Machine-learning estimates, not calculations

surrogate HSE06 run on diamond cubic Si (Fd-3m), O on Si's site next to interstitial vanadium (V, which isn't a vacancy) (remark: shallow levels aren't counted) finished: (0/+1) defect level above the top of the valence band = 0.81 eV
ML-estimated HSE06 run on monoclinic ZrO2 (No. 14), manganese–molybdenum defect pair (Mn_{i}–Mo_{Zr}) (remark: shallow levels aren't counted) finished: (+5/+6) defect level above the top of the valence band = 0.84 eV